Surrogate-model predictions

crystal & theory & remark & result \\
\hline
interface between Cd(0001) and HfSi(210) (FeB structure) & ML-r2SCAN+rVV10 & this method has passed no lab check, and failed one on pairs that react & interfacial cleavage energy 1.48 J/m^2 \\
cubic LaS(100) on cubic MgAl2O4(100) & ML-r2SCAN+rVV10 & this method failed a lab check: work of separation & work of separation (WoS) 2.05 J/m^2 \\
Fm-3m CoSi2(110) on I4/mmm TiH2(112) & ML-r2SCAN+rVV10 & - & work of separation (WoS) 2.5 J/m^2 \\
rhombohedral Y2C(0001) on tetragonal CuBSe2(110) & ML-r2SCAN+rVV10 & this method failed a lab check: work of separation & work of separation (WoS) 1.9 J/m^2 \\